# Neural-network predictions for possibly hypothetical materials (not calculations)

compound	symmetry	theory	result
Ba2La2HfMgSn14	I4/mmm	ML-r²SCAN	r.m.s. Fermi speed 5.35 ×10⁵ m/s
AuPd2Mg3	P4/mmm	ML-r²SCAN	N(E_F) 0.321 per eV per atom